These calculated values have been blurred a little, so none is exact

Crystal, System, Functional, Hopping barrier for long-range diffusion (in all three dimensions) [eV]
zinc-blende AlAs, interstitial Au carrying total charge -1, approximate r2SCAN, 0.7